Properties predicted by machine learning for possibly hypothetical materials

hexagonal In4 Pd1 Pt2 [P63mc] / ML-DFT (r2SCAN) / absorption cross section per unit volume of a small sphere in water from 700 to 1350 nm 4.41 μm²/μm³
monoclinic Pb1 Pt1 Sb1 [P2/m] / ML-DFT (r2SCAN) / ρ0λ along the best axis 13.5 ×10⁻¹⁶ Ω m²
orthorhombic In1 Mg2 Sc1 Ti1 [Amm2] / ML-DFT (r2SCAN) / density of states at the Fermi level with spin-orbit coupling 0.467 per eV per atom
Pd4GeTe [P4/ncc] / ML-DFT (r2SCAN) / unscreened free-electron (Drude) plasma energy 4.14 eV
rhombohedral Ca1 Pd9 Sc2 [R-3m] / ML-DFT (r2SCAN) / volume per atom 17.3 Å³/atom
triclinic F6 Hg1 Si1 [P-1] / ML-r2SCAN shifted to the HSE06 gap / real refractive index (589 nm) 1.53
amorphous Si0.644C0.289N0.067:H (10 at.% H, 2.580 g/cm3) / ML-r2SCAN+rVV10 (remark: a learned potential made the glass) / mean bond length ⟨d⟩ 2.032 Å
monoclinic As1 P1 Pd1 Se3 Y4 [P2/m] / ML-DFT (r2SCAN) / rms electron group velocity at EF 3.67 ×10⁵ m/s